Surrogate-model predictions for known or invented materials (not first-principles results):

Crystal; Symmetry; Theory; αs (opaque sample) [%]
LuAuAl; P-62m; ML-DFT-r2SCAN; 43
PtSnTe4; P2/m; ML-DFT-r2SCAN; 40